ML estimates (not calculations):

1. Mo11Cr5 (#6), (001) slab: ML-r²SCAN γ_surf 2.8 J/m^2
2. Cu3Si3B2 (R-3), (01-12) surface: ML-r²SCAN γ_surf 1.1 J/m^2
3. Ba2Pt2Cu (#71), (011) slab: ML-DFT-LDA γ_surf 0.7 J/m^2
4. Gd3GaO6 (Cmc21), (010) surface: ML-r²SCAN γ_surf 1.4 J/m^2
5. Nd6O7Se2 (#10), (001) slab: ML-r²SCAN γ_surf 0.7 J/m^2
6. Sc3ZrO (#127), (101) slab: ML-r²SCAN γ_surf 1.4 J/m^2
7. Ge5Sb (#65), (061) slab: ML-r²SCAN γ_surf 0.6 J/m^2
8. YAlGe (#129), (103) slab: ML-r²SCAN γ_surf 0.9 J/m^2
9. GeHfS4 (#38), (010) slab: ML-r²SCAN+rVV10 γ_surf 0.2 J/m^2
10. La2Y10Ta3Si6 (Immm), (001) surface: ML-r²SCAN γ_surf 0.9 J/m^2
11. PaCrRh2Se9 (P2/m), (120) surface: ML-r²SCAN+rVV10 γ_surf 0.7 J/m^2
12. NiAlSi (#131), (101) slab: ML-r²SCAN γ_surf 1.6 J/m^2